# A fitted model's guesses for real and hypothetical materials (not first-principles results)

NbPt<sub>5</sub>Au<sub>2</sub> in Cm / ML-r²SCAN / interband part of Im ε(ω) at a photon energy of 1.5 eV: 41.4
Na5GaAu2 in Pbam / ML-r2SCAN+rVV10 / interband part of Im ε(ω) at a photon energy of 1.5 eV: 18.3
Ir<sub>4</sub>ZnAl<sub>3</sub> in Im-3m / ML-r²SCAN / interband part of Im ε(ω) at a photon energy of 1.5 eV: 14.4
Ho<sub>3</sub>Zn<sub>3</sub>S<sub>2</sub> in Cmcm / ML-r²SCAN / interband part of Im ε(ω) at a photon energy of 1.5 eV: 17.4